Properties predicted by machine learning (not simulated directly).

Task: estimate the ML-r²SCAN and r²SCAN+rVV10 result for KCrAuS4 [Cm].
Answer: ion-clamped dielectric constant 6.4

Task: estimate the ML-HSE06 result for Fr₂BaB₂P₂O₉ [R3, #146].
Answer: ion-clamped dielectric constant 2.6